Estimates for ideal, clean interfaces

tantalum monoboride (001) (Cmcm) grown on dicalcium silicide (100) (Pnma)
functional: surrogate r2SCAN+rVV10
remark: this method failed a lab check: work of separation
W_sep: 2.1 J/m^2

P63/mmc La(0001) on P-3m1 AgScSe2(10-12)
functional: surrogate r2SCAN+rVV10
remark: this method failed a lab check: work of separation
W_sep: 2 J/m^2

AgScO2(0001) (R-3m) grown on thulium oxyiodide (001) (P4/nmm)
functional: surrogate r2SCAN+rVV10
W_sep: 0.6 J/m^2

P6/mmm AlB2(0001) on Pnma SrCO3(001)
functional: surrogate r2SCAN+rVV10
remark: this method failed a lab check: work of separation
W_sep: 0.4 J/m^2